Estimates, from a fitted model

Each compound, then its ML-estimated Debye temperature [K]
Lu0.48Sc0.52MnSi (Pnma, #62) | 400
Zn15Ge4 | 270
La3Cu8Al4 | 250
Lu0.38Li0.62MnSi | 400
Nb0.95Zr0.05 (Im-3m, #229) | 270
MgMn3Ni5Sn | 320
K2CaSn3Se8 | 160
Sr2Ti2As2N2O | 310